Machine-learning estimates, not calculations

With ML-estimated HSE06, we obtain for Na substituting for Si adjacent to substitutional B on the C site in 4H-SiC a charge-conserving binding energy for B_C(-1) + Na_Si(-2) → B_C–Na_Si(-3) of -0.33 eV.
Calculations on the Re_Ga-N_i pair in wurtzite GaN with surrogate HSE06 yield a fixed-charge binding energy (q = 0) of 2.03 eV.
Calculations on Ge on Si's site next to Ti on Si's site in diamond cubic Si (Fd-3m) with ML-HSE06 yield a binding energy when E_F lies at the conduction band's bottom of 0.08 eV.
With ML-predicted HSE06, we obtain for an extra O atom between lattice sites adjacent to the Cu_i defect in monoclinic HfO2 a binding energy (positive if they attract) (between neutral defects) of 3.91 eV.
Calculations on the nearest-neighbour pair of a single K interstitial and the N-on-O substitution in B4 ZnO with surrogate HSE06 yield a binding energy (positive if they attract) (Fermi level at mid-gap) of 0.55 eV.
Calculations on N on the O site paired with Y at an Al site in theta-Al2O3 with surrogate HSE06 yield an energy lowering upon pairing, N_O(-1) + Y_Al(0) → N_O–Y_Al(-1) of -0.15 eV.
Calculations on a single Ti atom replacing B and one C atom in an interstitial position side by side in h-BN (P63/mmc) with ML-HSE06 yield a charge-neutral pair binding energy of 1.93 eV.
With estimated HSE06, we obtain for Ga on Zr's site next to S on O's site in monoclinic ZrO2 (P21/c) a binding energy of the pair in charge state +1 of 1.82 eV.
Calculations on a single Li interstitial as a nearest neighbour of a single Re atom replacing Si in α-quartz SiO2 with surrogate HSE06 yield an equilibrium binding energy at the valence band's top of -2.14 eV.
Calculations on Ta on Ti's site next to interstitial Ni in anatase TiO2 (I41/amd) with estimated HSE06 yield a binding energy for all-neutral constituents of 0 eV.